Surrogate-model predictions

formula  theory  remark  work of separation W$_{sep}$ [J/m²]
calcium bromide (010) [Pnnm] covered by nickel subsulfide (21-31) [R32]  ML-estimated r2SCAN+rVV10  this method failed a lab check: work of separation  0.31
P63/mmc TaS2(0001) on Fm-3m PtSn2(110)  ML-estimated r2SCAN+rVV10  -  0.75
AlGaN$_2$(110) [Pmc2$_1$] [wurtzite (10-10)] covered by YbHg(110) [Pm-3m]  ML-estimated r2SCAN+rVV10  this method failed a lab check: work of separation  2.4
tungsten mononitride (10-10) [P-6m2] covered by tungsten carbide (11-20) [P-6m2]  ML-estimated r2SCAN+rVV10  -  3.45
LaGa$_2$(0001) [P6/mmm] covered by tantalum digermanide (10-11) [P6$_2$22]  ML-estimated r2SCAN+rVV10  -  2.79
zinc gallate (111) [Fd-3m] covered by cuprous oxide (111) [Pn-3m]  ML-estimated r2SCAN+rVV10  -  1.92
silicon ditelluride (0001) [P-3m1] covered by Sc$_5$Si$_3$(0001) [P6$_3$/mcm]  ML-estimated r2SCAN+rVV10  -  2.67
Sr$_2$PdO$_3$(101) [Immm] covered by antimony(0001) [R-3m]  ML-estimated r2SCAN+rVV10  this method failed a lab check: work of separation  0.6
AlInAs$_2$(100) [P-4m2] [zincblende (110)] covered by zirconia(110) [Pca2$_1$]  ML-estimated r2SCAN+rVV10  -  1.21
thorium mononitride (100) [Fm-3m] covered by Mo$_3$Ga(110) [Pm-3n]  ML-estimated r2SCAN+rVV10  -  3.13
Cmcm Ta3N5(001) on P-3m1 Tm2O2S(01-11)  ML-estimated r2SCAN+rVV10  -  1.4
boron(01-12) [R-3m] covered by calcium cyanamide (01-12) [R-3m]  ML-estimated r2SCAN+rVV10  -  1.67
I4/mmm WSi2(110) on P63/mmc Hf2S(0001)  ML-estimated r2SCAN+rVV10  -  4.34
VRh$_3$(100) [Pm-3m] covered by diiron boride (211) [I4/mcm]  ML-estimated r2SCAN+rVV10  -  5.13
CuPd(110) coating on lead fluoride (110) (fluorite structure)  ML-estimated r2SCAN+rVV10  this method failed a lab check: a work of adhesion's change between two substrates  0.73
I-42m Cu2HgSiTe4(001) on Pm-3m BaSnO3(100)  ML-estimated r2SCAN+rVV10  -  0.92